Machine-learning estimates, not calculations

Formula	System	Theory	Binding energy of the neutral pair [eV]
alpha-GaN	As on N's site next to Hf on Ga's site	ML-estimated HSE06	-0.17